Ba4LiGe2C in C2/m, no. 12 | ML-r²SCAN | incompressibility 20.8 GPa
junction between GaAsSb (93.75% Sb) and Cd0.25Mg0.75S0.3125Se0.6875 (substrate: InAs(001)) | ML-HSE06 + spin-orbit coupling (remark: this method failed a lab check) | conduction-band offset (Cd0.25Mg0.75S0.3125Se0.6875 minus GaAs0.0625Sb0.9375) 0.09 eV